Surrogate-model predictions

Task: estimate the ML-estimated r2SCAN+rVV10 result for a film of NdMg2 (110) on CuAu (101).
Answer: work of separation 2.5 J/m²

Task: estimate the ML-estimated r2SCAN+rVV10 result for a film of LiTa3O8 (110) on cubic C (100).
Answer: work of separation 0.9 J/m²

Q: What does ML-estimated r2SCAN+rVV10 give for a film of Nb4N5 (100) on PdGe (101)?
A: The work of separation is 1.9 J/m².

Q: What does ML-estimated r2SCAN+rVV10 give for a film of CoPt (100) on Re (10-11)?
A: The work of separation is 5.2 J/m².

Q: What does ML-estimated r2SCAN+rVV10 give for a film of La2BiO2 (101) on ZnAl2S4 (110) (remark: this method failed a lab check: work of separation)?
A: The work of separation is 1.2 J/m².

Q: What does ML-estimated r2SCAN+rVV10 give for the B-terminated ScB2 (0001)–Ni (001) interface (remark: this method has passed no lab check, and failed one on pairs that react)?
A: The work of separation is 5.6 J/m².

Q: What does ML-estimated r2SCAN+rVV10 give for a film of BaNb7O9 (001) on CdTe (100) (remark: this method failed a lab check: work of separation)?
A: The work of separation is 0.8 J/m².

Q: What does ML-estimated r2SCAN+rVV10 give for Pnma PdSi(101) on F-43m BeS(100) (remark: this method failed a lab check: work of separation)?
A: The work of separation is 1 J/m².